# ML estimates for real and hypothetical materials (not calculations)

When Co2InLu6 (Immm) is calculated with ML-r2SCAN meta-GGA, the bulk modulus K is 65 GPa. We ran ML-r2SCAN meta-GGA on RbCuTe4 (P212121) and found that its bulk modulus K is 16.2 GPa. When K2Se2O7 (C2) is calculated with ML-r2SCAN meta-GGA, the bulk modulus K is 22.0 GPa. We ran ML-r2SCAN meta-GGA on Be3CdLi15Na3Te13 (P1) and found that its bulk modulus K is 27.6 GPa. When Ca2Ti3Se8 (P213) is calculated with ML-r²SCAN+rVV10, the bulk modulus K is 47.7 GPa. When C2H7ClN4S (P2_1/c) is calculated with ML-r²SCAN+rVV10, the bulk modulus K is 16.9 GPa. When CaYAl2Fe4B2Pt2 (Amm2) is calculated with ML-r2SCAN meta-GGA, the bulk modulus K is 126 GPa. When Au2Co2La3 (Immm) is calculated with ML-r2SCAN meta-GGA, the bulk modulus K is 65 GPa. We ran ML-r2SCAN meta-GGA on Cr3Ir2Se10 (Pbcn) and found that its bulk modulus K is 74 GPa. We ran ML-r²SCAN+U on B3InLuMn10O20 (C2) and found that its bulk modulus K is 156 GPa. When BaBi2Li2Zn (P-3m1) is calculated with ML-r²SCAN+rVV10, the bulk modulus K is 34.5 GPa. We ran ML-r2SCAN meta-GGA on Ni6PdPt (Fmmm) and found that its bulk modulus K is 209 GPa. When Ag7Hf8InNi7Pd (I-4m2) is calculated with ML-r2SCAN meta-GGA, the bulk modulus K is 143 GPa. We ran ML-r2SCAN meta-GGA on Au3In4Rb (Pnma) and found that its bulk modulus K is 45.1 GPa. When Y2MoTe3O12 (Pnma) is calculated with ML-r²SCAN+rVV10, the bulk modulus K is 66 GPa. We ran ML-r2SCAN meta-GGA on Au5La2Mg5Y2 (I4/mcm) and found that its bulk modulus K is 69 GPa. When AlCd5Hg4Rb4Te6 (I-4) is calculated with ML-r2SCAN meta-GGA, the bulk modulus K is 21.7 GPa. When N2ZnZr (Pm) is calculated with ML-r2SCAN meta-GGA, the bulk modulus K is 179 GPa. We ran ML-r2SCAN meta-GGA on MoN5Zr3 (Cm) and found that its bulk modulus K is 230 GPa. When AgN2O8Sb (P-3) is calculated with ML-r2SCAN meta-GGA, the bulk modulus K is 26.2 GPa. We ran ML-r²SCAN+rVV10 on Mn3TiTe4 (P-43m) and found that its bulk modulus K is 29.7 GPa. We ran ML-r²SCAN+rVV10 on Pd5P8S2 (P21/c) and found that its bulk modulus K is 90 GPa. We ran ML-r2SCAN meta-GGA on Al3MgTm12 (P-6m2) and found that its bulk modulus K is 53 GPa. When Al3Co20B6 (Fm-3m) is calculated with ML-r2SCAN meta-GGA, the bulk modulus K is 224 GPa. We ran ML-r2SCAN meta-GGA on B4Ni5Pd30 (I4/m) and found that its bulk modulus K is 184 GPa. We ran ML-r2SCAN meta-GGA on GaGe3Nb4 (P4/mmm) and found that its bulk modulus K is 169 GPa. We ran ML-r2SCAN meta-GGA on Be2HfS2Sc3 (P3m1) and found that its bulk modulus K is 100 GPa. We ran ML-r²SCAN+rVV10 on HfAs (Fm-3m) and found that its bulk modulus K is 142 GPa. We ran ML-r2SCAN meta-GGA on Cu6NiRh (P4/mmm) and found that its bulk modulus K is 182 GPa. When BaLi2Si (Pmmn) is calculated with ML-DFT (PBEsol), the bulk modulus K is 26.9 GPa. We ran ML-r2SCAN meta-GGA on Ba2Ru2Sb4Zn (P4mm) and found that its bulk modulus K is 58 GPa. We ran ML-r2SCAN meta-GGA on Al6Ba5O14 (Cmc2_1) and found that its bulk modulus K is 89 GPa.